Estimates for ideal, clean interfaces

Mo5Si3 (110) (I4/mcm)/Cu2ZnSiTe4 (110) (I-42m) stack / ML-r²SCAN+rVV10 (remark: this method failed a lab check: work of separation) / separation work 2.1 J/m^2
MoO2 (100) (P42/mnm)/SrGa4O7 (100) (C2/c) stack / ML-r²SCAN+rVV10 (remark: this method failed a lab check: work of separation) / separation work 1.6 J/m^2
Pb (111) in contact with GaN (10−10) / ML-r²SCAN+rVV10 (remark: this method failed its lab check) / ideal work of separation (W_sep) 1 J/m^2
Fm-3m Ag(100) on Cmc21 SrBi2Ta2O9(100) / ML-r²SCAN+rVV10 (remark: this method failed a lab check: work of separation) / separation work 0.8 J/m^2
Nb3Pt (110) (Pm-3n)/Ti (0001) (P63/mmc) stack / ML-r²SCAN+rVV10 / separation work 4.9 J/m^2
Pm-3m TmAu(111) on P63/mmc AuSn(10-11) / ML-r²SCAN+rVV10 / separation work 2.6 J/m^2
Ho (0001) (P63/mmc)/TiW (110) (Fd-3m) [bcc (110)] stack / ML-r²SCAN+rVV10 / separation work 3.3 J/m^2
MgPd (110) (Pm-3m)/HfMo2 (110) (Fd-3m) stack / ML-r²SCAN+rVV10 / separation work 3.4 J/m^2
NiCl2 (0001) (R-3m)/LaNbO4 (110) (C2/c) stack / ML-r²SCAN+rVV10 / separation work 0.4 J/m^2
Li (100) (Im-3m)/SrZrN2 (10-14) (R-3m) stack / ML-r²SCAN+rVV10 (remark: this method failed a lab check: work of separation) / separation work 1.2 J/m^2
R-3m LiPb(11-20) on I4/mmm La2BiO2(101) / ML-r²SCAN+rVV10 / separation work 1 J/m^2
Ni(001) on WB(110) (α-MoB structure) / ML-r²SCAN+rVV10 (remark: this method has passed no lab check, and failed one on pairs that react) / ideal work of separation (W_sep) 4.3 J/m^2
Nb2Se3 (10-1) (P21/m)/TaC (100) (Fm-3m) stack / ML-r²SCAN+rVV10 / separation work 1 J/m^2
P6/mmm HfB2(10-11) on Pm-3m NbRh3(110) / ML-r²SCAN+rVV10 / separation work 4.5 J/m^2
AlP (100) (F-43m)/CaHI (001) (P4/nmm) stack / ML-r²SCAN+rVV10 / separation work 0.3 J/m^2
Pm-3m Pd3Sn(100) on C2/m Sr2Ru3O10(10-1) / ML-r²SCAN+rVV10 / separation work 2 J/m^2
Pb (110) (Fm-3m)/LaMg (110) (Pm-3m) stack / ML-r²SCAN+rVV10 / separation work 1.7 J/m^2
NbP (001) (I41md)/MgGeAs2 (110) (I-42d) stack / ML-r²SCAN+rVV10 (remark: this method failed a lab check: work of separation) / separation work 2.7 J/m^2
LiC (101) (Immm)/CaCO3 (10-14) (R-3c) stack / ML-r²SCAN+rVV10 / separation work 0.6 J/m^2
GaAs (110) (F-43m)/ZnGa2O4 (110) (Fd-3m) stack / ML-r²SCAN+rVV10 / separation work 1.2 J/m^2
P63/mmc Cd(0001) on Fm-3m HfO2(111) / ML-r²SCAN+rVV10 (remark: this method failed a lab check: work of separation) / separation work 0.5 J/m^2
Co (100) (Fm-3m)/Mo2B (211) (I4/mcm) stack / ML-r²SCAN+rVV10 / separation work 4.7 J/m^2
I4/mcm Ta2Ni(110) on C2/m In2Si2O7(010) / ML-r²SCAN+rVV10 (remark: this method failed a lab check: work of separation) / separation work 3.7 J/m^2
Fe (110) (Im-3m)/BaTiO3 (210) (P4mm) stack / ML-r²SCAN+rVV10 (remark: this method failed a lab check: work of separation) / separation work 1.8 J/m^2